These calculated values have been blurred a little, so none is exact

approximate HSE06 gives C occupying one Al site adjacent to substitutional La on the Al site in α-Al2O3 a ε(+2/+1) − E_V of 0.89 eV.

approximate HSE06 gives Mg substituting for Si with F at an interstitial site as its nearest neighbour in 4H-SiC a +1/0 level, VBM-referenced of 0.04 eV.